These calculated values have been blurred a little, so none is exact

compound, space group, system, functional, remark, result
IGZO (InGaZnO₄), No. 10, "Zn-on-Ga antisite defect neighboring Ga-site Al (Zn_Ga–Al_Ga), an ordered alloy", approximate HSE06 hybrid DFT, -, association energy (positive means attraction) for (Al_Ga–Zn_Ga)⁰ formed from Al_Ga⁰ + Zn_Ga⁰ 0.29 eV
beta-Ga2O3, C2/m, Al on Ga's site next to N on O's site, approximate HSE06 hybrid DFT, Al_Ga–N_O(+4) has rearranged away from the named sites; Al_Ga–N_O(+3) has rearranged away from the named sites; the host may rearrange around Al_Ga–N_O(+4), (3+/4+) transition level above the valence band 1.26 eV
wurtzite AlN, P63mc, Si on Al's site next to Zr on Al's site, approximate HSE06 hybrid DFT, -, association energy (positive means attraction) for (Si_Al–Zr_Al)²⁺ formed from Si_Al⁺ + Zr_Al⁺ -0.54 eV
bulk 2H-molybdenum disulfide, -, "migration of the Pd interstitial, q = 0", approximate HSE06 hybrid DFT, -, energy barrier for migration within the (0 0 1) plane 1.12 eV
alpha-quartz silica, -, Na interstitial neighboring O-site N (Naᵢ–N_O), approximate HSE06 hybrid DFT, -, association energy (positive means attraction) for (N_O–Naᵢ)⁰ formed from N_O⁻ + Naᵢ⁺ 1.38 eV
β-silicon nitride, -, Si vacancy neighboring Si-site Ti (V_Si–Ti_Si), approximate HSE06 hybrid DFT, Ti_Si–v_Si(0) can rearrange into a lower defect; the host may rearrange around Ti_Si–v_Si(0); Ti_Si–v_Si can rearrange into a lower defect; v_Si can rearrange into a lower defect, association energy (positive means attraction) for Fermi energy at the valence band edge 0.27 eV
wurtzite GaN, P63mc, B on Ga's site next to Zn on Ga's site, approximate HSE06 hybrid DFT, -, association energy (positive means attraction) for (B_Ga–Zn_Ga)⁻ formed from B_Ga⁰ + Zn_Ga⁻ 0.23 eV
m-hafnium oxide, -, O-site S neighboring Hf-site Al (S_O–Al_Hf), approximate HSE06 hybrid DFT, a level of Al_Hf–S_O may be missing, association energy (positive means attraction) for neutral pair from neutral constituents 2.32 eV